Machine-learning estimates, not calculations

Q: What does estimated r2SCAN+rVV10 give for Gd₂BiO₂ (101) grown on CuAu (001)?
A: The ideal work of separation is 1.62 J/m2.